Properties predicted by machine learning (not calculations):

At the ML-DFT (r2SCAN) level, the (10-11) surface of YCuTe2 (space group P3m1) shows an ionization potential of 4.82 eV.

At the ML-r²SCAN+rVV10 level, amorphous In47Sn42Si7Ga4 oxide (remark: a learned potential made the glass) shows a material density of 6.41 g/cm³.

According to ML-DFT (r2SCAN), Au2Bi in contact with diamond(110) has a specific interfacial energy of 4.39 J m⁻².

According to ML-DFT (r2SCAN), amorphous SiO2/HfO2 with a mixed-oxide dipole layer (50% Ba, 50% U) (remark: a learned potential made the glass; this method failed a lab check; the HfO2 is largely crystalline) has a V_t shift of -0.599 V.